Estimated by a model fitted to DFT

According to ML-predicted r²SCAN+rVV10, a tetragonal SrGa$_4$ (112)/cubic ZnTe (110) stack (remark: this method failed a lab check: work of separation) has a work of separation of 0.74 J m-2.
According to ML-predicted r²SCAN+rVV10, a cubic Pd$_3$Sn (100)/cubic ErAs (100) stack has a work of separation of 2.82 J m-2.
At the ML-predicted r²SCAN+rVV10 level, Sr(111) on MoN(10−11) (δ-MoN structure) (remark: this method has passed no lab check, and failed one on pairs that react) shows a work of separation of 2.27 J m-2.
At the ML-predicted r²SCAN+rVV10 level, P63/mcm Sc5Ge3(10-10) on Cmce Ga(100) shows a work of separation of 2.37 J m-2.